Surrogate-model predictions

| crystal | functional | remark | result |
|---|---|---|---|
| Fd-3m YRh2(111) on P-3m1 Pr2O3(0001) | surrogate r2SCAN+rVV10 | this method failed a lab check: work of separation | work per unit area to separate the interface into two free surfaces 1.7 J/m^2 |
| P63/mmc ZrNi3(10-10) on P4/mmm PdHg(110) | surrogate r2SCAN+rVV10 | - | work per unit area to separate the interface into two free surfaces 2.8 J/m^2 |
| Ru(0001)/HfTe5(010) interface | surrogate r2SCAN+rVV10 | - | work per unit area to separate the interface into two free surfaces 1.3 J/m^2 |
| Cr(110)/tugarinovite-structured WO2(111) | surrogate r2SCAN+rVV10 | this method has passed no lab check, and failed one on pairs that react | reversible work per unit area to separate the interface into two free surfaces 2.9 J/m^2 |
| Cr(111)/LaSeF(10-12) interface | surrogate r2SCAN+rVV10 | this method failed a lab check: work of separation | work per unit area to separate the interface into two free surfaces 1.4 J/m^2 |
| AgMg(110) on SnO2-ended BaSnO3(001) (cubic perovskite structure) | surrogate r2SCAN+rVV10 | this method failed a lab check: a work of adhesion's change between two substrates | reversible work per unit area to separate the interface into two free surfaces 2.1 J/m^2 |
| Fm-3m Pt(111) on R-3c LaCuO3(10-14) | surrogate r2SCAN+rVV10 | - | work per unit area to separate the interface into two free surfaces 2 J/m^2 |
| BaPd(010)/ScPtSb(100) interface | surrogate r2SCAN+rVV10 | this method failed a lab check: work of separation | work per unit area to separate the interface into two free surfaces 1.5 J/m^2 |
| FePt(101)/t-ZrO2(100) interface | surrogate r2SCAN+rVV10 | this method failed a lab check: work of separation | work per unit area to separate the interface into two free surfaces 1.1 J/m^2 |
| WB(001)/ScVO4(110) interface | surrogate r2SCAN+rVV10 | this method failed a lab check: work of separation | work per unit area to separate the interface into two free surfaces 1 J/m^2 |
| I-42m V3S(110) on Pmmn Cu3Ge(100) | surrogate r2SCAN+rVV10 | - | work per unit area to separate the interface into two free surfaces 2.8 J/m^2 |
| trigonal Pr2O3(0001)/Sr2PdO3(001) interface | surrogate r2SCAN+rVV10 | - | work per unit area to separate the interface into two free surfaces 1.4 J/m^2 |
| R-3m Sr2NBr(0001) on I4/mmm Bi2O2Te(112) | surrogate r2SCAN+rVV10 | - | work per unit area to separate the interface into two free surfaces 0.4 J/m^2 |
| NbIr(100)/MoSi2(001) interface | surrogate r2SCAN+rVV10 | - | work per unit area to separate the interface into two free surfaces 4.8 J/m^2 |
| AlSb(100)/Ba2ZnN2(101) interface | surrogate r2SCAN+rVV10 | - | work per unit area to separate the interface into two free surfaces 0.7 J/m^2 |
| MgAu(111)/PtTe(0001) interface | surrogate r2SCAN+rVV10 | - | work per unit area to separate the interface into two free surfaces 1.1 J/m^2 |
| Ti2O(0001)/Nb2C(201) interface | surrogate r2SCAN+rVV10 | - | work per unit area to separate the interface into two free surfaces 4.6 J/m^2 |
| V3Ge(100)/TaP(001) interface | surrogate r2SCAN+rVV10 | - | work per unit area to separate the interface into two free surfaces 5.5 J/m^2 |
| In(101)/Ca3V2O8(11-2) interface | surrogate r2SCAN+rVV10 | this method failed a lab check: work of separation | work per unit area to separate the interface into two free surfaces 0.5 J/m^2 |
| BaBiO3(010)/CoF2(100) interface | surrogate r2SCAN+rVV10 | - | work per unit area to separate the interface into two free surfaces 1.1 J/m^2 |
| Ni(001)/Ti-terminated 211 MAX-structured Ti2SnC(0001) | surrogate r2SCAN+rVV10 | this method has passed no lab check, and failed one on pairs that react | reversible work per unit area to separate the interface into two free surfaces 5.2 J/m^2 |
| CuPd(110)/lithium niobate-structured LiNbO3(11−20) | surrogate r2SCAN+rVV10 | this method failed a lab check: a work of adhesion's change between two substrates | reversible work per unit area to separate the interface into two free surfaces 0.9 J/m^2 |
| P213 PdGa(110) on P63/mmc AgAlO2(10-10) | surrogate r2SCAN+rVV10 | this method failed a lab check: work of separation | work per unit area to separate the interface into two free surfaces 1.2 J/m^2 |
| CuS2(100)/V3Sn(100) interface | surrogate r2SCAN+rVV10 | - | work per unit area to separate the interface into two free surfaces 3.6 J/m^2 |
| Ti8C5(0001)/Pt2Te3(0001) interface | surrogate r2SCAN+rVV10 | - | work per unit area to separate the interface into two free surfaces 2.6 J/m^2 |
| Fm-3m Pt(110) on P4/mbm Nb3Si2(110) | surrogate r2SCAN+rVV10 | - | work per unit area to separate the interface into two free surfaces 6.1 J/m^2 |
| P42/mnm MoO2(100) on Pm-3m CsPbF3(110) | surrogate r2SCAN+rVV10 | this method failed a lab check: work of separation | work per unit area to separate the interface into two free surfaces 0.9 J/m^2 |
| ZrAl3(001)/AlInAs2(100) [zincblende (110)] interface | surrogate r2SCAN+rVV10 | this method failed a lab check: work of separation | work per unit area to separate the interface into two free surfaces 1.4 J/m^2 |
| Sb2Se3(100)/TaON(100) interface | surrogate r2SCAN+rVV10 | - | work per unit area to separate the interface into two free surfaces 0.3 J/m^2 |
| Ce(111)/Sr-terminated orthorhombic perovskite-structured SrZrO3(010) | surrogate r2SCAN+rVV10 | this method failed a lab check: a work of adhesion's change between two substrates | reversible work per unit area to separate the interface into two free surfaces 1.3 J/m^2 |
| tetragonal YSi2(103)/AlP(110) interface | surrogate r2SCAN+rVV10 | this method failed a lab check: work of separation | work per unit area to separate the interface into two free surfaces 1 J/m^2 |
| CuAlS2(110)/ZrS3(001) interface | surrogate r2SCAN+rVV10 | - | work per unit area to separate the interface into two free surfaces 0.3 J/m^2 |